Calculated results with some random noise added

The Sn_Hf substitutional defect and N occupying one O site side by side in monoclinic HfO2 (P21/c) was studied in approximate HSE06, where its thermodynamic +1/-1 level above the valence band equals 1.58 eV.